Estimated by a model fitted to DFT

the Pt2Si(101)/Hf2Ge(112) interface was studied in ML-estimated r2SCAN+rVV10, where its ideal work of separation (W_sep) equals 3.71 J/m^2.

Pm-3m YB6(111) on Pm-3m LaSn3(111) was studied in ML-estimated r2SCAN+rVV10, where its ideal work of separation (W_sep) equals 1.15 J/m^2.

the Ni(100)/ThO2(111) interface was studied in ML-estimated r2SCAN+rVV10 (remark: this method failed a lab check: work of separation), where its ideal work of separation (W_sep) equals 1.46 J/m^2.

Li(110) bonded to Ta2O5(110) (B-type pentoxide structure) was studied in ML-estimated r2SCAN+rVV10 (remark: this method failed a lab check: a work of adhesion's change between two substrates), where its separation work equals 2.15 J/m^2.